Neural-network predictions for materials that may not exist (not simulated directly).

Calculations on K$_4$Mg$_2$PbSn [Ima2] with ML-r2SCAN yield an average electron effective mass of 0.221 m₀.
Calculations on LiBa$_2$NH$_2$ [Pnma] with ML-r2SCAN yield an average electron effective mass of 0.87 m₀.
With ML-r2SCAN, we obtain for SrCa3Cu16O12 [P4/mbm] an average electron effective mass of 1.14 m₀.
Calculations on MgAu$_4$Si$_3$O$_{13}$ [P6$_3$] with ML-r2SCAN yield an average electron effective mass of 3.3 m₀.